Machine-learning estimates for known or invented materials (not simulated directly):

With ML-r2SCAN+rVV10, we obtain for RhS2 (space group Pmma) a bulk modulus of 130 GPa.
Calculations on a (110)-oriented surface of FeO4Os (space group Cmmm) with ML-r2SCAN meta-GGA yield a surface energy of 1.29 J/m2.
Calculations on CdS0.0625Se0.9375/In0.1875Al0.8125As0.1875Sb0.8125 on GaAs(001) with ML-HSE06 with spin–orbit coupling (remark: this method failed a lab check) yield a hole barrier from the first layer into the second of -1.38 eV.
Calculations on amorphous Si0.95P0.05O1.82N0.14 with ML-r2SCAN meta-GGA (remark: a learned potential made the glass) yield a static dielectric constant of 4.10.
Calculations on Bi4MnRh2Ti5 (space group Pm) with ML-r2SCAN meta-GGA yield a mean linear thermal expansion at 300 K of 10.6 ppm/K.
Calculations on Ce6HfSnTaZn51 (space group P2/m) with ML-r2SCAN meta-GGA yield a plasma frequency of 2.54 eV.
With ML-r2SCAN meta-GGA, we obtain for amorphous GeO2–In2O3–ZnO (52.3 mol% GeO2, 16.3 mol% In2O3, 31.4 mol% ZnO) (remark: a learned potential made the glass) a static dielectric constant of 11.6.
Calculations on the (113) surface of V2FeIr (space group Ama2) with ML-r2SCAN meta-GGA yield an adsorption energy of H by r2SCAN of -1.00 eV.
Calculations on SnTi2V (space group Ama2) with ML-r2SCAN meta-GGA yield an estimated band gap of 0.00 eV.
With an ML model of a dielectric-dependent hybrid with spin–orbit coupling, we obtain for β-Al0.75In0.25GaO3/β-AlGaO3 on β-Al0.5Ga1.5O3(001) (remark: this method failed a lab check) an electron barrier from the first layer into the second of 0.51 eV.
Calculations on a (112)-oriented surface of KO3P (space group I4mm) (from the bulk band edges) with ML-HSE06 hybrid DFT yield an ionization energy of 8.00 eV.
Calculations on amorphous Al2O3–GeO2–ZrO2 (29.9 mol% Al2O3, 53.2 mol% GeO2, 16.9 mol% ZrO2) with ML-r2SCAN meta-GGA (remark: a learned potential made the glass) yield a static dielectric constant of 9.9.
With ML-r2SCAN+rVV10 with HSE06 band edges, we obtain for Te-site Sb in Cu3TaTe4 (space group P-43m) (in the growth that favours it most) (remark: further charges may be stable) a formation energy with Fermi level in mid gap of 0.77 eV.
Calculations on MgGeAs2(100) covered by KCl(100) with ML-r2SCAN+rVV10 (remark: this method failed a lab check) yield a work of separation of 0.31 J/m².
With ML-r2SCAN meta-GGA, we obtain for the Au_Sn + Sn_Au antisite pair in Au12Rb2Sn7 (space group P-3) (charge: 0) an energy to exchange two nearby atoms of 0.34 eV.
Calculations on Sr2AgTe3 (space group Cmcm) with ML-HSE06 hybrid DFT yield an estimated band gap of 0.00 eV.